Mg4Al2In5 (P2/m, #10); ML-r2SCAN; bulk modulus: 49 GPa
La2Zr3N4 (C2/m, #12), neutral N-site vacancy, N-rich; ML-r2SCAN; formation energy E_f: 4.0 eV